Estimates, from a fitted model

Columns: ML-estimated band gap E_g [electron volts]; ML-estimated volume per atom [Å^3]; ML-estimated static dielectric constant
YbV<sub>2</sub>Bi<sub>0.95</sub>La<sub>0.05</sub>O<sub>8</sub>: 2.7 13.67 20.0
LiZn0.96Cd0.04PS4: 3.3 21.0 7.9
cobalt nickel oxide (Co<sub>2.76</sub>Ni<sub>0.24</sub>O<sub>4</sub>): 1.4 9.38 11.4
WS<sub>1.9</sub>O<sub>0.1</sub> (R3m, no. 160): 2.1 17.76 11.5
NaAg<sub>2</sub>TeS<sub>6</sub>: 1.9 23.4 11.7
Ti3Cd2Ag3S8: 0.9 19.47 35.0
calcium silver oxide (CaAg<sub>6</sub>O<sub>4</sub>): 1.8 15.70 10.8
zinc palladium mercury iodide (Zn<sub>0.4</sub>Pd<sub>1.6</sub>HgI<sub>4</sub>): 1.7 33.5 10.4
Sn0.11Pb0.89Se: 0.10 28.6 292
Rb1.2Cs0.8Te (Pnma): 3.2 48.7 6.8
BaGe<sub>5</sub>Te<sub>8</sub>Au<sub>2</sub>: 0.66 28.6 32.3
tin mercury sulfide (Sn<sub>2</sub>Hg<sub>5</sub>S<sub>7</sub>): 1.8 24.6 20.5
strontium rhenium iron oxide (Sr<sub>4</sub>Re<sub>2</sub>FeO<sub>12</sub>): 1.1 12.59 24.2
RbDy0.92Er0.08O2: 5.2 17.20 13.7
Sr<sub>2</sub>SiSb<sub>4</sub>S<sub>10</sub>: 2.1 24.6 25.2
cesium bismuth telluride (CsBiTe<sub>2</sub>): 0.54 40.3 32.6
CsCa0.98Tm0.02Cl0.67Br2.33: 6.8 35.7 7.9
SbI: 0.9 37.5 23.4
copper zinc oxide (Cu<sub>0.04</sub>Zn<sub>0.96</sub>O): 3.2 11.92 9.0
cesium neodymium magnesium telluride (CsNdMgTe<sub>3</sub>): 2.1 38.2 11.3
K3HoSi2S7: 3.4 25.6 8.9
calcium neodymium tantalum oxide (Ca<sub>3</sub>NdTa<sub>7</sub>O<sub>22</sub>): 4.2 12.61 36.6
YYb<sub>0.7</sub>Sc<sub>0.3</sub>Si<sub>2</sub>O<sub>7</sub> (C2, no. 5): 4.1 12.51 9.5
potassium rubidium gallium sulfide (K<sub>0.97</sub>Rb<sub>0.03</sub>GaS<sub>2</sub>): 3.6 25.1 8.5
lithium sodium oxide (Li<sub>1.97</sub>Na<sub>0.03</sub>O<sub>2</sub>): 3.0 8.44 8.8
SrCrSeF: 1.4 19.32 11.1
K<sub>1.8</sub>Rb<sub>0.2</sub>Pb<sub>3</sub>C<sub>3</sub>O<sub>9</sub>F<sub>2</sub>: 4.3 14.85 21.7
iron nickel sulfide (FeNiS<sub>2</sub>): 0.42 15.44 16.5
P0.85Al0.15SI (Pnma): 2.2 31.1 9.4
Ca<sub>3</sub>Fe<sub>2</sub>O<sub>4.95</sub>B<sub>0.05</sub>Cl<sub>2</sub>: 2.1 14.31 14.3
praseodymium zirconium oxide (Pr<sub>3</sub>ZrO<sub>7</sub>): 4.4 14.74 26.6
Zn1.07Ga1.94Ni0.1O3.9: 4.3 10.42 9.9